Surrogate-model predictions for real and hypothetical materials (not first-principles results)

With ML-r2SCAN, we obtain for Au$_{16}$Os$_7$Zr$_6$ in Fm$\bar{3}$m, #225 a bulk modulus of 194 GPa.
With ML-r2SCAN+rVV10, we obtain for Cd (0001) in contact with MoO$_2$ (010) an interfacial spacing d of 2.4 angstrom.